## iridium arsenide IrAs [P-4m2]
ML-r²SCAN, quasi-harmonic to first order results
mean linear thermal expansion at 300 K by r2SCAN: 7.0 10⁻⁶/K

## DyGePt4W2 [C2/m]
ML-r²SCAN, quasi-harmonic to first order results
mean linear thermal expansion at 300 K by r2SCAN: 8.3 10⁻⁶/K

## Mg2InIrTeO8 [C2]
ML-r²SCAN, quasi-harmonic to first order results
mean linear thermal expansion at 300 K by r2SCAN: 6.4 10⁻⁶/K

## gold niobium vanadium sulfide Au2NbVS4 [P-6m2]
ML-r²SCAN, quasi-harmonic to first order results
mean linear thermal expansion at 300 K by r2SCAN: 7.7 10⁻⁶/K

## Ta18Ti6AgRh7 [P21/c]
ML-r2SCAN meta-GGA results
mean linear thermal expansion at 300 K: 6.5 ppm/K

## ordered Zr0.5Ti2.5O2 [C2/m]
ML-r²SCAN, quasi-harmonic to first order results
mean linear thermal expansion at 300 K by r2SCAN: 7.4 10⁻⁶/K

## intermetallic Ca10Mg2In18Ni3 [I4/mmm]
ML-r2SCAN meta-GGA results
mean linear thermal expansion at 300 K: 18.1 ppm/K

## GaTe3P3 [Pm]
ML-r2SCAN meta-GGA results
mean linear thermal expansion at 300 K: 14.8 ppm/K

## intermetallic SrCo2Sn2 [I4/mmm]
ML-r2SCAN meta-GGA results
mean linear thermal expansion at 300 K: 14.1 ppm/K

## NiSnSO [R-3m]
ML-r2SCAN meta-GGA results
mean linear thermal expansion at 300 K: 16.8 ppm/K

## hafnium beryllium zinc oxide Hf3Be2Zn11O19 [Cm]
ML-r²SCAN, quasi-harmonic to first order results
mean linear thermal expansion at 300 K by r2SCAN: 4.0 10⁻⁶/K

## cadmium beryllium selenide Cd2BeSe3 [Imm2]
ML-r²SCAN+rVV10 results
mean linear thermal expansion at 300 K: 6.2 ppm/K

## magnesium nickel aluminum oxide Mg14NiAlO16 [Pmmm]
ML-r²SCAN, quasi-harmonic to first order results
mean linear thermal expansion at 300 K by r2SCAN: 10.3 10⁻⁶/K

## gadolinium gallium silicide GdGaSi2 [P4/mmm]
ML-r²SCAN, quasi-harmonic to first order results
mean linear thermal expansion at 300 K by r2SCAN: 16.0 10⁻⁶/K

## Ba2Ca3Si4 [C2/m]
ML-r²SCAN, quasi-harmonic to first order results
mean linear thermal expansion at 300 K by r2SCAN: 13.9 10⁻⁶/K

## Be13SbC5N [P4122]
ML-r²SCAN, quasi-harmonic to first order results
mean linear thermal expansion at 300 K by r2SCAN: 8.7 10⁻⁶/K